SrCuW2O8 (space group No. 2) by ML-HSE => estimated band gap 3.67 eV
HfNb5 (space group No. 65) by ML-r²SCAN => compression modulus 158 GPa
AgInO2 (space group R-3m), (01-15) surface, from the bulk band edges by ML-r²SCAN => ionization potential 5.20 eV
amorphous Ta2O5–TiO2–GeO2 (35.1 mol% Ta2O5, 40.5 mol% TiO2, 24.3 mol% GeO2) by ML-r²SCAN+rVV10 (remark: a learned potential made the glass) => mass density (ρ) 6.02 g cm⁻³
I4/mmm Gd2BiO2(001)/Fm-3m MgO(100) by ML-r²SCAN+rVV10 with HSE06 band edges (remark: this method failed a lab check; 4f levels left out) => Schottky barrier Φn 3.88 eV
amorphous Fe75Zr10La8Si7 by ML-r²SCAN (remark: a learned potential made the glass) => energy of formation 0.03 eV atom⁻¹
LaCu4Zn(311) surface (space group No. 216) by ML-r²SCAN => workfunction 3.41 eV
Cu3Lu/a-SiO2 interface by ML-r²SCAN (remark: a learned potential made the glass; this method failed a lab check) => effective metal work function 3.61 eV